Machine-learning estimates, not calculations

{"compound": "SiC", "space_group": "P63mc", "system": "P_int in charge state +1, 4H", "method": "surrogate r2SCAN", "activation energy for migration [eV]": 1.73}